Estimated by a model fitted to DFT

| Compound | Theory | Remark | Ideal work of separation [J/m²] |
|---|---|---|---|
| ZrTe3(001) [P2_1/m]/Sr2NBr(10-14) [R-3m] | ML-predicted r2SCAN+rVV10 | this method failed a lab check: work of separation | 0.58 |
| TiGe2(111) [Fddd]/Al2O3(0001) [R-3c] | ML-predicted r2SCAN+rVV10 | this method failed a lab check: work of separation | 0.68 |
| IrP3(100) [Im-3]/CaS(100) [Fm-3m] | ML-predicted r2SCAN+rVV10 | - | 0.52 |
| Pd2B(110) [Pnnm]/SnO2(100) [P4_2/mnm] | ML-predicted r2SCAN+rVV10 | this method failed a lab check: work of separation | 0.99 |
| PrH2(111) [Fm-3m]/Ag3PS4(010) [Pmn2_1] | ML-predicted r2SCAN+rVV10 | this method failed a lab check: work of separation | 1.39 |
| V2B3(111) [Cmcm]/TaGe2(10-11) [P6_222] | ML-predicted r2SCAN+rVV10 | - | 2.93 |
| Ti2InN(0001) [P6_3/mmc]/ScTe(10-10) [P6_3/mmc] | ML-predicted r2SCAN+rVV10 | - | 1.52 |
| TaSe3(001) [P2_1/m]/CaZn2P2(0001) [P-3m1] | ML-predicted r2SCAN+rVV10 | this method failed a lab check: work of separation | 0.52 |
| Al(110) [Fm-3m]/AgIn5Se8(001) [P-42m] | ML-predicted r2SCAN+rVV10 | this method failed a lab check: work of separation | 0.73 |
| Cu3Au(110) [Pm-3m]/AgInTe2(110) [I-42d] | ML-predicted r2SCAN+rVV10 | this method failed a lab check: work of separation | 1.49 |
| Pnma MoGe2(001) on Pm-3m VTc(110) | ML-predicted r2SCAN+rVV10 | - | 4.12 |
| P42/mnm TaO2(101) on R-3m Bi(0001) | ML-predicted r2SCAN+rVV10 | - | 0.64 |
| P4/mmm FePt(100) on P42/mnm RuO2(110) | ML-predicted r2SCAN+rVV10 | - | 2.76 |
| Fm-3m TbTe(100) on Fm-3m PbS(100) | ML-predicted r2SCAN+rVV10 | this method failed a lab check: work of separation | 1 |
| TiRu(100) [Pm-3m]/AgLaOS(001) [P4/nmm] | ML-predicted r2SCAN+rVV10 | this method failed a lab check: work of separation | 2.73 |
| NbP(103) [I4_1md]/BaO(100) [Fm-3m] | ML-predicted r2SCAN+rVV10 | this method failed a lab check: work of separation | 0.88 |
| NbP(101) [I4_1md]/Ba5Ta4O15(0001) [P-3m1] | ML-predicted r2SCAN+rVV10 | this method failed a lab check: work of separation | 0.36 |
| C2/m NbTe2(10-1) on R-3c ZnCO3(10-14) | ML-predicted r2SCAN+rVV10 | this method failed a lab check: work of separation | 0.25 |
| Ti3InN(111) [Pm-3m]/Zr(0001) [P6_3/mmc] | ML-predicted r2SCAN+rVV10 | - | 3.81 |
| Ni2Ge(001) [Pnma]/SrCO3(101) [Pnma] | ML-predicted r2SCAN+rVV10 | this method failed a lab check: work of separation | 0.91 |
| Ce(111) on Ti-ended Ti2SnC(0001) (211 MAX structure) | ML-predicted r2SCAN+rVV10 | this method has passed no lab check, and failed one on pairs that react | 2.95 |
| Pt3Si(10-1) [C2/m]/Sb2Se3(100) [Pnma] | ML-predicted r2SCAN+rVV10 | this method failed a lab check: work of separation | 1.16 |
| ZrN(100) [Fm-3m]/P(010) [Cmce] | ML-predicted r2SCAN+rVV10 | this method failed a lab check: work of separation | 1.07 |
| BaAg2(011) [Imma]/VB2(10-12) [P6/mmm] | ML-predicted r2SCAN+rVV10 | - | 2.01 |
| Co(100) [Fm-3m]/Bi12SiO20(110) [I23] | ML-predicted r2SCAN+rVV10 | this method failed a lab check: work of separation | 1.5 |
| P21/c MoO2(10-1) on R-3c Cr2O3(0001) | ML-predicted r2SCAN+rVV10 | this method failed a lab check: work of separation | 1.03 |
| NiAl(110)/LaPO4(010) (monazite structure) | ML-predicted r2SCAN+rVV10 | this method failed a lab check: a work of adhesion's change between two substrates | 0.51 |
| P63/mmc V2AlC(0001) on Pm-3m LaB6(111) | ML-predicted r2SCAN+rVV10 | - | 3.97 |
| NbIr3(100) [Pm-3m]/YB2(11-20) [P6/mmm] | ML-predicted r2SCAN+rVV10 | - | 4.39 |
| P63/mmc Cr2AlC(10-10) on P63/mmc AgAlO2(10-10) | ML-predicted r2SCAN+rVV10 | this method failed a lab check: work of separation | 1.37 |
| Pm-3m SmRh(110) on Fd-3m ZnGa2O4(110) | ML-predicted r2SCAN+rVV10 | this method failed a lab check: work of separation | 2.74 |
| W(110) [Im-3m]/Pd7Se2(001) [P2_1/c] | ML-predicted r2SCAN+rVV10 | - | 4.02 |